- AuTb3O6 (space group P-1): ML-r2SCANh static dielectric constant 14.6
- Ga12CdSb12TeSe5 (space group R3): ML-r2SCANh static dielectric constant 13.4